Estimated by a model fitted to DFT

P6_3/mmc Ta4AlC3(0001) on a Pnma GdScO3(110) substrate by estimated r2SCAN+rVV10 (remark: this method failed a lab check: work of separation) -> work of separation 2.2 J/m²
Pm-3m SrHg(110) on a F-43m GaAs(100) substrate by estimated r2SCAN+rVV10 (remark: this method failed a lab check: work of separation) -> work of separation 1.5 J/m²
P-6m2 WC(11-20) on a C2/m Pt3Si(11-1) substrate by estimated r2SCAN+rVV10 -> work of separation 4.8 J/m²
P4/mmm MnAl(001) on a Pm-3m LaPd3(111) substrate by estimated r2SCAN+rVV10 -> work of separation 2.8 J/m²
Fm-3m TaN(100) on P63/mmc Ho(0001) by estimated r2SCAN+rVV10 -> work of separation 2.9 J/m²
P4/mmm TiAl(001) on a Pm-3m KMgF3(100) substrate by estimated r2SCAN+rVV10 (remark: this method failed a lab check: work of separation) -> work of separation 1.4 J/m²
P6_3/mmc Zr2InN(0001) on a Pm-3m Ti3InN(111) substrate by estimated r2SCAN+rVV10 -> work of separation 4.1 J/m²
Fm-3m ErAs(100) on a Fm-3m HfC(100) substrate by estimated r2SCAN+rVV10 -> work of separation 1.2 J/m²
P-42_1m BaSe3(001) on a R-3m BaGeF6(01-12) substrate by estimated r2SCAN+rVV10 -> work of separation 0.6 J/m²
I4/mmm MoSi2(110) on a Fm-3m La(100) substrate by estimated r2SCAN+rVV10 -> work of separation 2.9 J/m²
Fd-3m Si(110) on Fm-3m PbTe(100) by estimated r2SCAN+rVV10 -> work of separation 1.1 J/m²
I4/mmm Gd2BiO2(001) on Im-3m Mo(110) by estimated r2SCAN+rVV10 -> work of separation 2.9 J/m²
P6/mmm CoSn(10-10) on a P6_3/mmc Cd(10-10) substrate by estimated r2SCAN+rVV10 -> work of separation 1.9 J/m²
Im-3m V(110) on a C2/m CuAl(10-1) substrate by estimated r2SCAN+rVV10 -> work of separation 3.6 J/m²
Pm-3m SrTl(111) on a R-3c Zr3O(0001) substrate by estimated r2SCAN+rVV10 -> work of separation 2.3 J/m²
Fd-3m HfMo2(100) on a P2_12_12 Pd7Se4(010) substrate by estimated r2SCAN+rVV10 -> work of separation 4.4 J/m²
Pnma TiSi(210) on Fm-3m Cu(100) by estimated r2SCAN+rVV10 -> work of separation 3.2 J/m²
Ir(001) coating on N-terminated Ta2N(−12−11) by estimated r2SCAN+rVV10 (remark: this method has passed no lab check, and failed one on pairs that react) -> work of separation 5.1 J/m²
Fm-3m HfC(100) on a R32 Ni3Se2(10-11) substrate by estimated r2SCAN+rVV10 -> work of separation 1.5 J/m²
Pnma Ir3Si4(100) on Pnnm PtGe2(110) by estimated r2SCAN+rVV10 -> work of separation 2.1 J/m²
P-3m1 Ni2In3(0001) on Pbam Y4C5(010) by estimated r2SCAN+rVV10 -> work of separation 2.3 J/m²
Pnma Ir2Si(001) on P-3m1 PtSe2(0001) by estimated r2SCAN+rVV10 -> work of separation 1.2 J/m²
P63/mmc Co(10-10) on Pnma GaO2H(100) by estimated r2SCAN+rVV10 (remark: this method failed a lab check: work of separation) -> work of separation 0.8 J/m²
P-3m1 SiTe2(10-10) on an I4/mmm Na4OI2(001) substrate by estimated r2SCAN+rVV10 (remark: this method failed a lab check: work of separation) -> work of separation 0.2 J/m²
R-3m CuRhO2(01-12) on a Pn-3m SiC2N4(100) substrate by estimated r2SCAN+rVV10 -> work of separation 1 J/m²
P2_13 PdGa(100) on a Pm-3m Ca3PN(100) substrate by estimated r2SCAN+rVV10 (remark: this method failed a lab check: work of separation) -> work of separation 1.6 J/m²
I4/m Hf5Te4(100) on a P6_3/mmc Ru(10-10) substrate by estimated r2SCAN+rVV10 -> work of separation 2.6 J/m²
P213 PtAl(100) on F-43m BAs(100) by estimated r2SCAN+rVV10 (remark: this method failed a lab check: work of separation) -> work of separation 1.8 J/m²
P63/mmc PtSb(10-10) on I4/mcm Mo5Ge3(110) by estimated r2SCAN+rVV10 -> work of separation 2.5 J/m²
Cu3Au(111) coating on Sb2O3(100) by estimated r2SCAN+rVV10 (remark: this method failed a lab check: a work of adhesion's change between two substrates) -> work of separation 0.5 J/m²
P6_3/mmc WB2(0001) on a Fm-3m NbN(100) substrate by estimated r2SCAN+rVV10 -> work of separation 3.4 J/m²
P4_2/mnm RuO2(100) on a Pm-3m SrHg(110) substrate by estimated r2SCAN+rVV10 -> work of separation 2.6 J/m²